Estimated by a model fitted to DFT

wurtzite beryllia, complex formed by As incorporated on the Be sublattice and B incorporated on the Be sublattice by ML-estimated hybrid DFT (HSE06) -> binding energy (positive if they attract) (As_Be(-1) + B_Be(-1) → As_Be–B_Be(-2)) 1.22 eV
gallium(III) nitride (GaN), complex formed by H in an interstitial position and Na in an interstitial position by estimated hybrid DFT (HSE06) -> binding energy (positive if they attract) (H_i(+1) + Na_i(+1) → H_i–Na_i(+2)) -0.22 eV
θ-aluminium oxide (space group #12), complex formed by Hf incorporated on the Al sublattice and N in an interstitial position by ML-predicted hybrid DFT (HSE06) -> binding energy (positive if they attract) (Hf_Al(+1) + N_i(+2) → Hf_Al–N_i(+3)) -1.24 eV
aluminium nitride (AlN), complex formed by K incorporated on the Al sublattice and S incorporated on the N sublattice by surrogate hybrid DFT (HSE06) -> binding energy (positive if they attract) (K_Al(+1) + S_N(+1) → K_Al–S_N(+2)) 0.34 eV